ML-DFT (r2SCAN) predicts that a V/H-terminated diamond (111) stack has a γ$_{int}$ of 1.63 J m⁻².

ML-DFT (r2SCAN) gives PdSr$_{2}$TeO$_{6}$(111) in C2/m an ionization potential of 5.25 eV.

ML-r2SCAN+rVV10 gives amorphous Pb52Si38Nb10 oxide (remark: a learned potential made the glass) an E$_{form}$ of -2.29 eV/atom.

an ML model of the study of adsorption in HSE06 (starting from r2SCAN's structures) predicts that In$_{5}$Ge(130) in Cmmm has a HSE06 adsorption energy of N of 1.18 eV.

ML-r2SCAN+rVV10 gives cubic La$_{2}$O$_{3}$ (110) covered by trigonal MgCl$_{2}$ (0001) (remark: this method failed a lab check) an interfacial work of separation of 0.21 J m⁻².

ML-r2SCAN+rVV10 gives Ag2RuO2F4 in P-31m a predicted VBM–CBM gap of 0.23 eV.

ML-DFT (r2SCAN) gives RuMgF$_{6}$ in R-3 a valence-band hole effective mass of 20.2 m₀.

ML-hybrid DFT (HSE06) gives CaSnO3 in Pnma an optical permittivity ε$_{opt}$ of 3.76.